{"compound": "CsCrV2O7", "space_group": "P21/c", "system": "(110) surface", "method": "ML-r²SCAN+U", "E_vac − E_VBM [eV]": 5.58}
{"compound": "CsZn2ScSe4", "space_group": "Pmn21", "system": "(110) surface", "method": "ML-r²SCAN+rVV10", "E_vac − E_VBM [eV]": 5.16}
{"compound": "Ga2SeS2(010) slab", "space_group": "Cc, #9", "method": "ML-r²SCAN+rVV10", "E_vac − E_VBM [eV]": 6.12}
{"compound": "K2GaSbTe4(110) slab", "space_group": "I-4, #82", "method": "ML-r2SCAN meta-GGA", "E_vac − E_VBM [eV]": 4.65}
{"compound": "actinium cobalt oxide Ac3CoO6", "space_group": "Cmc2_1, #36", "system": "(100) face", "method": "ML-r2SCAN meta-GGA", "E_vac − E_VBM [eV]": 3.31}
{"compound": "Na2Th5SnH2N8(100) slab", "space_group": "Pna2_1, #33", "method": "ML-r2SCAN meta-GGA", "E_vac − E_VBM [eV]": 3.36}
{"compound": "potassium yttrium zirconium oxide KYZrO4", "space_group": "Pmmn, #59", "system": "(001) face", "method": "ML-r²SCAN+U", "E_vac − E_VBM [eV]": 4.31}
{"compound": "sodium terbium bromide Na3TbBr6", "space_group": "P2_1/c, #14", "system": "(10-2) face", "method": "ML-r2SCAN meta-GGA", "remark": "4f levels left out", "E_vac − E_VBM [eV]": 7.03}
{"compound": "K8Si5O14(10-14) slab", "space_group": "R-3c, #167", "method": "ML-r2SCAN meta-GGA", "E_vac − E_VBM [eV]": 3.74}
{"compound": "manganese orthosilicate (Mn2SiO4)", "space_group": "R-3, #148", "system": "(11-26) face", "method": "ML-r2SCAN meta-GGA", "E_vac − E_VBM [eV]": 4.96}
{"compound": "radium zinc oxide Ra3ZnO4", "space_group": "Cmc2_1, #36", "system": "(010) face", "method": "ML-r2SCAN meta-GGA", "E_vac − E_VBM [eV]": 2.75}
{"compound": "Cs5Y14Ni7SbO29(011) slab", "space_group": "Pmc2_1, #26", "method": "ML-r²SCAN+U", "E_vac − E_VBM [eV]": 3.05}
{"compound": "rubidium calcium lead antimonide Rb2CaPbSb2", "space_group": "Ibam, #72", "system": "(301) face", "method": "ML-r²SCAN+rVV10", "E_vac − E_VBM [eV]": 2.94}
{"compound": "H30Pb2C25N4O13(011) slab", "space_group": "P2_1/c, #14", "method": "ML-r²SCAN+rVV10", "E_vac − E_VBM [eV]": 5.67}
{"compound": "Be2CON2(001) slab", "space_group": "Pmma, #51", "method": "ML-r2SCAN meta-GGA", "E_vac − E_VBM [eV]": 5.95}
{"compound": "LaWO3", "space_group": "Pnma", "system": "(121) surface", "method": "ML-r²SCAN+U", "E_vac − E_VBM [eV]": 3.94}
{"compound": "Fr6Mo3Se2S12(10-12) slab", "space_group": "P-6, #174", "method": "ML-r²SCAN+rVV10", "E_vac − E_VBM [eV]": 3.93}
{"compound": "MgYO(BO3)", "space_group": "Pnma, #62", "system": "(210) face", "method": "ML-r2SCAN meta-GGA", "E_vac − E_VBM [eV]": 6.12}
{"compound": "Sr3Si5Ag6Bi4S22", "space_group": "P21/m", "system": "(100) surface", "method": "ML-r2SCAN meta-GGA", "E_vac − E_VBM [eV]": 5.64}
{"compound": "CuBe2GaTe4", "space_group": "I-4", "system": "(101) surface", "method": "ML-r2SCAN meta-GGA", "E_vac − E_VBM [eV]": 5.15}
{"compound": "mercury cadmium sulfide HgCd2S3", "space_group": "Fdd2, #43", "system": "(001) face", "method": "ML-r²SCAN+rVV10", "E_vac − E_VBM [eV]": 6.06}
{"compound": "silver thallium sulfide AgTlS2", "space_group": "Pnma, #62", "system": "(100) face", "method": "ML-r2SCAN meta-GGA", "E_vac − E_VBM [eV]": 5.52}
{"compound": "CaGa2GeN4(110) slab", "space_group": "I-42m, #121", "method": "ML-r2SCAN meta-GGA", "E_vac − E_VBM [eV]": 4.68}
{"compound": "Ca4SiO2(101) slab", "space_group": "Pnma, #62", "method": "ML-r2SCAN meta-GGA", "E_vac − E_VBM [eV]": 2.57}